## Sn₈At₇I₈Cl (space group #156)
ML-r2SCAN+rVV10 results
largest gap in the vibrational density of states (VDOS): 10 cm⁻¹

## Hf₃Zn₃P (space group #227)
ML-DFT-r2SCAN results
largest gap in the vibrational density of states (VDOS): 86 cm⁻¹

## Rb₂CoNp₃O₁₂ (space group #166)
ML-DFT-r2SCAN results
largest gap in the vibrational density of states (VDOS): 66 cm⁻¹

## Li₄SnO₄ (space group #2)
ML-DFT-r2SCAN results
largest gap in the vibrational density of states (VDOS): 33 cm⁻¹

## BaZn₃(BO₃)₂F₂ (space group #147)
ML-DFT-r2SCAN results
largest gap in the vibrational density of states (VDOS): 289 cm⁻¹

## SrFe₂Ge₂ (space group #139)
ML-DFT-r2SCAN results
largest gap in the vibrational density of states (VDOS): 3 cm⁻¹

## Mg₂ZnSO₂ (space group #186)
ML-DFT-r2SCAN results
largest gap in the vibrational density of states (VDOS): 12 cm⁻¹

## Rb2PdTeO5 (space group Cmcm)
ML-DFT-r2SCAN results
largest gap in the vibrational density of states (VDOS): 44 cm⁻¹